Crystal  Space group  Method  Remark  net magnetic moment μ [μB/atom]
ReICl3  C2/m  ML-r2SCAN+rVV10  -  0.000
MgHf(BO₃)₂  #148  ML-r2SCAN+rVV10  -  0.000
Sc₂WCoOs₄B₂  #10  ML-DFT (r2SCAN)  -  0.000
Nb₂GaMoClO₉  #38  ML-r2SCAN+rVV10  -  0.000
Ho3Os4Si13  Pm-3n  ML-DFT (r2SCAN)  4f moments left out  0.000
Ga₄TcGe₄C₃  #164  ML-r2SCAN+rVV10  -  0.000
PrInTe₃  #63  ML-r2SCAN+rVV10  4f moments left out  0.000
Sc₄Ru₃Al  #123  ML-DFT (r2SCAN)  -  0.000